Estimates, from a fitted model

Columns: ML-estimated bandgap [eV]; ML-estimated highest Γ-point phonon frequency [cm⁻¹]; ML-estimated thermal conductivity [W/(cm K)]; ML-estimated Debye temperature θ_D [K]
AgH₃(SeO₃)₂: 4.03 1832 0.009 230
MnAg₂GeS₄: 2.35 395 0.0064 229
Ta₂Fe₃O₈ (space group No. 55): 2.08 823 0.027 407
CdGa₂SiSe₆: 2.60 441 0.010 224
CsAgZrSe₃: 1.13 228 0.0052 171
Ti4GaSe8: 0.21 325 0.012 275
Sr₀.₁Ca₆.₉H₁₂Br₂ (space group No. 174): 4.15 1251 0.027 435
K₀.₈₅Na₀.₁₅I: 5.69 130 0.012 133
Be₆As₇: 1.10 544 0.09 463
Ca3GaSb3: 0.71 241 0.015 246
Ge₀.₉₃₃₃Si₀.₀₄₉₁Se (space group No. 225): 0.95 210 0.014 238
Zn0.94Mg0.06Se: 2.74 271 0.068 273
NaTbO2: 5.56 484 0.046 430
Cd₄Sb₀.₉₈In₁.₀₂I₃: 1.77 177 0.0046 132
Sr₂GeO₃F₂: 5.56 815 0.022 377
Mg₀.₁Mn₀.₉SiN₂: 3.69 964 0.12 696
CsSnCl₂.₀₇Br₀.₉₃: 2.40 114 0.0066 156
Cs₂KGdI₆: 3.40 150 0.0055 106
ScNb₂NS₅: 1.14 633 0.024 348
NdGeS₆ (space group No. 64): 2.43 479 0.016 265
In₀.₈Al₀.₂GeSe₃: 1.77 389 0.010 193
Li₂Eu₀.₉Ba₀.₁GeS₄: 2.56 443 0.017 297
IrAs₁.₉₈Ge₀.₀₂: 1.07 322 0.16 395
Cd(CO)₂: 3.52 1896 0.030 297
Na₅AlSe₄: 3.01 370 0.012 228
Cu₂FeSiSe₄: 1.79 400 0.021 255
SrFeP₄O₈: 2.95 1154 0.023 379
Bi₄Ge₀.₉Ir₂.₁O₁₂: 1.30 749 0.018 276
Rb3BeH5: 4.64 1542 0.019 237
Cd3As1.5P0.5: 0.15 282 0.015 193
KYHgGeSe₄: 1.95 277 0.0057 174
NaTmS1.6Se0.4: 3.62 274 0.027 292